The ML-estimated enthalpy of formation of MnEu2O4 is close to -2.96 eV per atom.